Estimates, from a fitted model

For each compound: ML-estimated bulk modulus [GPa]; ML-estimated Debye temperature [K]; ML-estimated formation enthalpy per atom [eV/atom]; ML-estimated Young's modulus [gigapascals]; ML-estimated atomic volume [Å³/atom]
V2Zn2PbO8 | 65, 316, -2.07, 73, 13.69
Ta0.9Cr0.1C0.994 | 340, 585, -0.67, 500, 10.88
TbYb2C5 | 110, 335, -0.36, 130, 13.75
Na2CoH8O4Br5 | 19, 225, -1.12, 23, 15.76
BaSiS3 | 30, 238, -1.65, 39, 25.8
AlCoO3 | 240, 740, -2.36, 360, 8.56
KCONb | 100, 403, -1.31, 140, 16.22
NiSb3 | 90, 239, -0.17, 100, 23.1
Al0.14Fe0.86O2H | 140, 591, -1.61, 170, 8.69
Pr2Si4N6C (P2_1/c, #14) | 150, 611, -1.35, 250, 12.25
LuAu3 | 120, 185, -0.65, 100, 18.59
Mg3B2Ge6O18 | 120, 547, -2.37, 150, 11.34
Sr3Nb6WO21 | 120, 414, -2.96, 140, 13.35
Mg3Cu0.199Bi0.995Sb0.796Te0.01 (P-3m1, #164) | 43, 216, -0.39, 50, 25.8
Zr2Nb2W2S13 | 47, 268, -1.17, 71, 20.0
Nb3Sb2 (R-3m, #166) | 120, 260, -0.36, 140, 20.2